- C₂H₆Se₂ [Fdd2]: ML-DFT-r2SCAN mean linear CTE at 300 K 27 ×10⁻⁶ K⁻¹
- AgGe₂Sb₃(010) surface [Cc]: ML-DFT-r2SCAN ΔE_ads(H₂O) at the r²SCAN level -0.6 eV
- Li₂PbGeO₄ [I4̄2m], Ge_{Li}: ML-DFT-HSE06 (remark: further charges may be stable) transition level ε(0/-) measured from the VBM 3.5 eV
- InW deposited on a-Al₂O₃: ML-DFT-r2SCAN (remark: a learned potential made the glass; this method failed a lab check) effective work function of the metal on the dielectric 4.1 eV
- GaAlSb2 [R3m]: ML-r2SCAN+rVV10 hole effective mass 0.3 m₀
- CrIr [P-6m2]: ML-DFT-r2SCAN bulk modulus 231 GPa
- ZnAl₂S₄ (zinc thioaluminate) [Fd3̄m], Li_{Zn}: ML-DFT-HSE06 (remark: further charges may be stable) transition level ε(0/-) measured from the VBM 0.3 eV
- Mn₂Nb₃VSe₁₂ [Pc]: ML-r2SCAN+U formation energy -0.8 eV atom⁻¹
- Tl₄ZrO₄(001) surface [P2₁/c]: ML-DFT-r2SCAN ionization energy 4.9 eV
- CoO(OH) (cobalt oxyhydroxide) [Pnma]: ML-DFT-HSE06 ion-clamped dielectric constant 4.8
- Ca3Ba3Sb4 [I-43d]: ML-DFT-r2SCAN (remark: without LO-TO splitting) highest phonon wavenumber at q = 0 (without LO–TO splitting) 167 cm⁻¹
- MnCr4Te8 [F-43m]: ML-DFT-HSE06 predicted E_gap 0.0 eV